Surrogate-model predictions

CoSi (110) [P2_13]/Ti6O (0001) [P-31c] interface by ML-predicted r2SCAN+rVV10 → work of separation 4.2 J/m²
TiRe (110) [Pm-3m]/ZnSb (100) [Pbca] interface by ML-predicted r2SCAN+rVV10 (remark: this method failed a lab check: work of separation) → work of separation 2.9 J/m²
VH2 (111) [Fm-3m]/ZnSe (111)A [F-43m] interface by ML-predicted r2SCAN+rVV10 (remark: this method failed a lab check: work of separation) → work of separation 0.7 J/m²
Rh (111) [Fm-3m]/VNi3 (001) [I4/mmm] interface by ML-predicted r2SCAN+rVV10 → work of separation 5.7 J/m²
AlF3 (0001) [R-3c]/Na3P (0001) [P6_3/mmc] interface by ML-predicted r2SCAN+rVV10 → work of separation 1.6 J/m²
Li2CN2 (100) [I4/mmm]/SnO2 (110) [P4_2/mnm] interface by ML-predicted r2SCAN+rVV10 → work of separation 1.2 J/m²
TiSi (110) [Pnma]/InF3 (10-14) [R-3c] interface by ML-predicted r2SCAN+rVV10 (remark: this method failed a lab check: work of separation) → work of separation 1.9 J/m²
P42/mnm FeGa3(001) on R-3m B(10-11) by ML-predicted r2SCAN+rVV10 → work of separation 2.5 J/m²